Surrogate-model predictions

At the surrogate r2SCAN+rVV10 level, cubic copper(110) on top of orthorhombic thorium disulfide (001) (remark: this method failed a lab check: work of separation) shows a work of separation (WoS) of 1.63 J m⁻². According to surrogate r2SCAN+rVV10, silica(100) [I-42d] on top of cubic potassium iodide (100) has a work of separation (WoS) of 0.75 J m⁻².